Estimated by a model fitted to DFT

We ran estimated r²SCAN+rVV10 on Fm-3m NaH(100) on C2/m In2Ge2O7(111) and found that its interfacial work of separation is 1.17 J/m2.